Machine-learning estimates, not calculations

Calculations on a Li–Co defect pair (Li$_\text{Ti}$–Co$_\text{i}$) in rutile titanium dioxide with ML-HSE06 yield a complex binding energy (Li$_\text{Ti}^{-3}$ + Co$_\text{i}^{+2}$ ⇌ (Li$_\text{Ti}$-Co$_\text{i}$)$^{-1}$, > 0 is attractive) of 0.79 eV.
Calculations on a C–Co defect pair (C$_\text{i}$–Co$_\text{i}$) in h-boron nitride in P6$_3$/mmc, #194 with ML-HSE06 yield a complex binding energy (C$_\text{i}^{-1}$ + Co$_\text{i}^{+1}$ ⇌ (C$_\text{i}$-Co$_\text{i}$)$^{0}$, > 0 is attractive) of 3.48 eV.
Calculations on Co migration by the interstitial mechanism in SnO in P4/nmm (tetragonal, charge +1) with estimated HSE06 yield a migration barrier of 0.74 eV.
With ML-estimated r²SCAN, we obtain for Si-vacancy-assisted migration of Si-site Ba in silicon carbide in P6$_3$mc, #186 (4H, 2+ charge state) a migration barrier of 4.68 eV.